Approximate values from a learned model for known or invented materials (not calculations):

1. Li5TaO5 in C2/m, Cl incorporated on the O sublattice (ClO), growth conditions most conducive to defect formation: ML-r2SCAN with HSE06 band edges (remark: further charges may be stable) defect formation enthalpy with the Fermi energy at midgap 0.45 eV
2. CaAl2Ge2O8 in P-1, interstitial Fe atom (Fe_{i}), growth conditions most conducive to defect formation: ML-r2SCAN with HSE06 band edges (remark: further charges may be stable) defect formation enthalpy with the Fermi energy at midgap 1.40 eV
3. Sc4Sn2Sb2Te7Se4 in P1, interstitial H: an ML model of the study of a defect (r2SCAN+rVV10, against HSE06's band edges) (remark: further charges may be stable) energy of formation of the defect with the Fermi energy at the gap centre, in the growth limit that favours it 1.36 eV
4. MgSiAs2 in I-42d, interstitial H atom (H_{i}): an ML model of the study of a defect (r2SCAN, against HSE06's band edges) (remark: further charges may be stable) energy of formation of the defect with the Fermi energy at the gap centre, in the growth limit that favours it 1.67 eV
5. LaTb3Sb3As9Se24 in Imm2, N incorporated on the Se sublattice (NSe): an ML model of the study of a defect (r2SCAN+rVV10, against HSE06's band edges) (remark: further charges may be stable) energy of formation of the defect with the Fermi energy at the gap centre, in the growth limit that favours it 2.25 eV
6. K2Ca2SbP in P4mm, K on Ca's site, in the growth that favours it most: ML-r2SCAN+rVV10 with HSE06 band edges (remark: further charges may be stable) defect formation enthalpy with the Fermi energy at midgap 0.58 eV
7. MgZnSeS in R3m, Si incorporated on the Se sublattice (SiSe), growth conditions most conducive to defect formation: ML-r2SCAN with HSE06 band edges (remark: further charges may be stable) defect formation enthalpy with the Fermi energy at midgap 3.23 eV
8. zinc-blende SrS, interstitial H atom (H_{i}): an ML model of the study of a defect (r2SCAN, against HSE06's band edges) (remark: further charges may be stable) energy of formation of the defect with the Fermi energy at the gap centre, in the growth limit that favours it 1.56 eV
9. Bi4OS5 in C2/m, vacant O site (VO), growth conditions most conducive to defect formation: ML-r2SCAN+rVV10 with HSE06 band edges (remark: further charges may be stable) defect formation enthalpy with the Fermi energy at midgap -0.17 eV
10. Hf2ON2 in P1, interstitial Cl atom (Cl_{i}): an ML model of the study of a defect (r2SCAN, against HSE06's band edges) (remark: further charges may be stable) energy of formation of the defect with the Fermi energy at the gap centre, in the growth limit that favours it 5.21 eV
11. GeO2 in P3_121, Sb incorporated on the Ge sublattice (SbGe), growth conditions most conducive to defect formation: ML-r2SCAN with HSE06 band edges (remark: further charges may be stable) defect formation enthalpy with the Fermi energy at midgap 0.59 eV
12. Ag3PS4 in Pmn21, S vacancy, in the growth that favours it most: ML-r2SCAN with HSE06 band edges (remark: further charges may be stable) defect formation enthalpy with the Fermi energy at midgap 1.10 eV
13. stannite-type Cu2MgSnS4, Al incorporated on the Sn sublattice (AlSn), growth conditions most conducive to defect formation: ML-r2SCAN with HSE06 band edges (remark: further charges may be stable) defect formation enthalpy with the Fermi energy at midgap 0.39 eV
14. TlFeO2 in P63mc, F on O's site, in the growth that favours it most: ML-r2SCAN with HSE06 band edges (remark: further charges may be stable) defect formation enthalpy with the Fermi energy at midgap 0.52 eV
15. ZnBeSe2 in P4_2/mcm, antisite Zn on the Be sublattice (ZnBe), growth conditions most conducive to defect formation: ML-r2SCAN with HSE06 band edges (remark: further charges may be stable) defect formation enthalpy with the Fermi energy at midgap 0.07 eV
16. Y(OH)S in P21/m, H vacancy, in the growth that favours it most: ML-r2SCAN with HSE06 band edges (remark: further charges may be stable) defect formation enthalpy with the Fermi energy at midgap 0.32 eV